Approximate values: calculated results with some random noise added.

This section concerns the In2O3 (110)/c-BN (110) heterointerface, whose VBM of In2O3 relative to BN in approximate r2SCAN+rVV10 with HSE06 band edges is -1.23 eV.
Property: solute–vacancy binding energy Eb (Eb > 0 for attraction); system: vacancy-assisted diffusion of substitutional Ta on W sites in bcc tungsten; approximate r2SCAN value: 0.01 eV.
The value we adopt for the approximate PBE0 association energy (La(Zr)⁻¹ + N(O)⁺⁴ ⇌ (La(Zr)-N(O))⁺³, energy cost of separating the pair) of a N–La defect pair (N(O)–La(Zr)) in ZrSiO4 (zirconium silicate) (I41/amd) (remark: La_Zr–N_O(+3) may not be converged; the host may rearrange around La_Zr–N_O(+3); the host may rearrange around N_O(+4)) is 1.1 eV.
For a vacancy–P defect pair (V(N)–P(N)) in wurtzite gallium nitride, approximate HSE06 gives the metastable (+3/+2) charge transition level below the CBM as about 2.9 eV.
Next is P63mc CdSe(10-10) on Cmcm Al2TiO5(011), where approximate r2SCAN+rVV10 with HSE06 band edges puts the VBM of CdSe relative to Al2TiO5 at about 1.9 eV.
Note on Sb incorporated on the P sublattice at the In0.5Al0.5P-on-In0.5Ga0.5P(001) interface (areal density 1.55 × 10¹⁴ cm⁻²): E_rel (P site, In0.5Al0.5P interior, main interface site = 0) with approximate HSE06 is about 0.2 eV.
Note that the approximate r2SCAN partitioning energy (bulk In0.5Al0.5As minus bulk In0.5Ga0.5As) for C in place of As at the interface of In0.5Al0.5As on In0.5Ga0.5As(001) (1.44×10¹⁴ per cm²) is -0.19 eV.
The CBM of LaSc0.25In0.75O3 relative to LaAl0.25Y0.75O3 that approximate dielectric-dependent hybrid + spin-orbit coupling assigns to LaAl0.25Y0.75O3/LaSc0.25In0.75O3 on LaSc0.25In0.75O3(001) (remark: this method failed a lab check: barrier for electrons) is -1.13 eV.
Approximate r2SCAN (+1/0) charge transition level above the VBM for a Zr–Hf defect pair (Zr(Si)–Hf(Si)) in alpha-quartz silica (P3221): 0.2 eV.
